# A fitted model's guesses for materials that may not exist (not first-principles results)

AgScSiS4 [No. 74]; ML-r²SCAN+rVV10; phonon band center 233 cm⁻¹
Zr3Nb4V2S12 [No. 1]; ML-r2SCAN; crystal binding energy relative to isolated atoms 5.7 eV atom⁻¹
La8Mn3Zn9B4 [No. 227]; ML-r2SCAN; interband contribution to ε_2 at 0.5 eV 82
Ta3CoAl2N [No. 227]; ML-r2SCAN; bandgap calculated with spin–orbit coupling (SOC) 0.0 eV